Estimates, from a fitted model

# ML-estimated optical dielectric constant; ML-estimated mean atomic volume [Å³]; ML-estimated formation enthalpy [eV/atom]; ML-estimated highest zone-center phonon frequency [meV]; ML-estimated band gap [eV]
Cs2 H10 N10 Pr12 Te9 is 6.4 21.9 -1.25 203 1.94
Al$_{0.23}$In$_{0.02}$Ga$_{0.69}$B$_{0.06}$N is 4.84 11.00 -0.91 102 3.80
CoIn2HgS5 is 7.2 22.0 -0.59 44.8 1.50
Be1 Fe6 Se13 Zn3 is 9.5 21.3 -0.55 48.8 0.73
LiMgH3 is 3.65 9.34 -0.32 167 4.89
Ce2NiS5 is 9.6 20.5 -1.74 46.0 1.17
V4GeO8 is 5.9 10.31 -2.44 95.6 0.92
Mo1 S2 Sc2 Te3 is 11.5 23.8 -1.17 48.8 0.44
Ag1 Ho2 Sb1 Se2 is 9.2 25.1 -1.35 22.7 0.87
Gd$_{2}$Cl$_{2.7}$H$_{0.3}$ is 5.7 25.5 -2.07 57.2 1.02
Cl6 Ni1 Pd1 [R$\bar{3}$] is 5.4 21.2 -0.70 44.1 1.43
As13 K7 Ta1 Y3 Zn9 is 9.1 24.4 -0.71 32.8 0.89
Cr2 O8 Rb2 Sn1 is 3.56 16.85 -1.98 115 1.62
Zn0.52Co0.48S is 6.4 18.75 -0.74 45.5 2.02
Cu2 F13 Pr3 is 2.46 13.10 -3.50 73.0 3.84
Ir1 Li4 O4 is 5.1 9.50 -1.75 92.6 1.04